Surrogate-model predictions

formula	method	remark	work of separation per unit area [J m⁻²]
CuSe2(010) (Pnnm) deposited on AgScSe2(0001) (P-3m1)	estimated r2SCAN+rVV10	this method failed a lab check: work of separation	0.7
NbAs2(001) (C2/m) deposited on CuAl2(101) (I4/mcm)	estimated r2SCAN+rVV10	-	2.6